Surrogate-model predictions

crystal  method  remark  interface separation energy [J/m²]
Cmcm HfTe5(010) on P63/m LaBr3(10-10)  ML-r2SCAN+rVV10  this method failed a lab check: work of separation  0.21